Q: What does ML-r2SCAN give for the (001) surface of Li2Er2B2SeO10 (No. 14) (remark: 4f levels left out)?
A: The VBM depth below vacuum is 6.46 eV.

Q: What does ML-r2SCAN give for the (111) surface of Sr2Pb (Fm-3m)?
A: The VBM depth below vacuum is 2.58 eV.

Task: estimate the ML-r2SCAN result for the (10-12) surface of RbCu2PSe4 (No. 152).
Answer: VBM depth below vacuum 4.43 eV

Task: estimate the ML-r2SCAN result for the (001) surface of GaHfN2 (Cm).
Answer: VBM depth below vacuum 4.64 eV

Task: estimate the ML-PBEsol result for the (001) surface of Nb2O5 (No. 18).
Answer: VBM depth below vacuum 8.23 eV

Task: estimate the ML-r2SCAN result for the (110) surface of ZnSiN2 (No. 33).
Answer: VBM depth below vacuum 5.22 eV

Task: estimate the ML-r2SCAN result for the (001) surface of La2Ce3N6 (No. 12).
Answer: VBM depth below vacuum 2.75 eV

Q: What does ML-r2SCAN+rVV10 give for the (110) surface of Zn3As2Se6 (No. 217)?
A: The VBM depth below vacuum is 5.85 eV.

Task: estimate the ML-r2SCAN+U result for the (001) surface of NaCuO2 (No. 63).
Answer: VBM depth below vacuum 5.05 eV

Task: estimate the ML-r2SCAN+rVV10 result for the (0001) surface of GaSnS3 (No. 162).
Answer: VBM depth below vacuum 6.04 eV

Q: What does ML-r2SCAN give for the (100) surface of Sb2WO6 (Amm2)?
A: The VBM depth below vacuum is 6.79 eV.

Q: What does ML-r2SCAN+rVV10 give for the (110) surface of TlBeScS3 (Cmcm)?
A: The VBM depth below vacuum is 5.53 eV.

Task: estimate the ML-r2SCAN result for the (100) surface of Al16Mo7WO48 (No. 198).
Answer: VBM depth below vacuum 7.28 eV

Q: What does ML-r2SCAN+rVV10 give for the (100) surface of In3SbP2 (No. 113)?
A: The VBM depth below vacuum is 5.12 eV.

Task: estimate the ML-r2SCAN result for the (001) surface of SrSc2TiS6 (No. 15).
Answer: VBM depth below vacuum 4.90 eV

Q: What does ML-r2SCAN+rVV10 give for the (010) surface of MgGaVO4 (Imma)?
A: The VBM depth below vacuum is 4.48 eV.

Task: estimate the ML-r2SCAN result for the (31-1) surface of Zr2SiO6 (No. 14).
Answer: VBM depth below vacuum 7.14 eV

Task: estimate the ML-r2SCAN+U result for the (023) surface of MnZr2O5 (No. 63).
Answer: VBM depth below vacuum 5.29 eV

Q: What does ML-r2SCAN give for the (201) surface of Rb3Ca2SbO6 (C2/m)?
A: The VBM depth below vacuum is 3.04 eV.

Task: estimate the ML-r2SCAN result for the (001) surface of Pd2O(PO4) (No. 15).
Answer: VBM depth below vacuum 6.51 eV

Q: What does ML-r2SCAN+rVV10 give for the (211) surface of CsCaIBr2 (I4/mcm)?
A: The VBM depth below vacuum is 6.19 eV.

Task: estimate the ML-r2SCAN+U+rVV10 result for the (100) surface of BiLuO4 (No. 109).
Answer: VBM depth below vacuum 7.14 eV

Task: estimate the ML-r2SCAN result for the (10-10) surface of AcN (No. 186).
Answer: VBM depth below vacuum 2.18 eV

Task: estimate the ML-r2SCAN result for the (001) surface of CdSb2S4 (No. 62).
Answer: VBM depth below vacuum 5.89 eV

Q: What does ML-r2SCAN give for the (100) surface of Mg2InIrTeO8 (No. 5)?
A: The VBM depth below vacuum is 4.76 eV.

Task: estimate the ML-r2SCAN result for the (10-1) surface of Sr2MgTeO6 (P-1).
Answer: VBM depth below vacuum 4.88 eV

Task: estimate the ML-r2SCAN+U result for the (11-1) surface of NdNb2Cu2O9 (Pc) (remark: 4f levels left out).
Answer: VBM depth below vacuum 6.51 eV

Q: What does ML-r2SCAN give for the (11-20) surface of MgBe5S6 (No. 156)?
A: The VBM depth below vacuum is 6.33 eV.

Task: estimate the ML-r2SCAN+U result for the (101) surface of Ti3Ru2O10 (P42/mnm).
Answer: VBM depth below vacuum 6.20 eV

Task: estimate the ML-r2SCAN result for the (1-10) surface of C9H13NO3 (No. 2).
Answer: VBM depth below vacuum 5.46 eV

Q: What does ML-r2SCAN give for the (110) surface of NaYRuH6 (No. 216)?
A: The VBM depth below vacuum is 4.76 eV.

Task: estimate the ML-r2SCAN result for the (11-20) surface of SrSeO3 (R3m).
Answer: VBM depth below vacuum 5.90 eV